Estimates, from a fitted model

For each compound: ML-estimated bulk modulus [gigapascals]; ML-estimated Debye temperature [K]; ML-estimated point of fusion [K]; ML-estimated shear modulus [gigapascals]; ML-estimated enthalpy of formation ΔH_f [eV/atom]
GaCrAs2, 77 305 1237 41.8 -0.32
Co2As3O, 136 413 1311 82 -0.57
CoSiH6O6, 63 559 722 34.0 -1.5
GaLi2Se2Br13, 11.1 133 438 6.0 -0.70
Ni10Cr2Lu4Ba6O25, 124 361 1899 61 -2.4
monoclinic Er3NdS6 (P21/m, no. 11), 78 281 1881 36.2 -2.3
CrY3N, 90 330 1662 50 -0.74
Rb0.95Na0.05Br, 14.3 137 917 6.6 -2.0
Cs2Si3As3, 23.4 189 1115 13.9 -0.40
Mg2Fe2Ce, 59 268 1022 27.5 -0.05
ZrCo2O4, 166 476 1988 60 -2.3
V4IH4NO6, 72 382 1270 35.7 -1.7
In0.539Nb3Te3.88Se0.12, 74 214 1628 36.6 -0.54
Cr2Mn3O8, 155 546 1805 70 -2.1
Ti2La2S7, 70 318 1525 33.7 -1.9
Re3P7, 212 557 1933 144 -0.47
hexagonal Ru3N (P-6m2, no. 187), 298 416 1709 112 0.05
LaV2EuO8, 115 379 1824 42.9 -3.1
Ce2AsClO4, 84 334 1741 38.2 -3.0
Al2Zn3Si3O12, 179 675 1778 88 -2.9
Eu0.85Sr0.15HI, 27.8 183 1059 16.9 -1.4
TiSc, 73 360 1676 34.5 -0.08
K3Ag3RuS3O14, 44.3 279 933 16.2 -1.5
Ni4FeEr, 154 349 1560 63 -0.31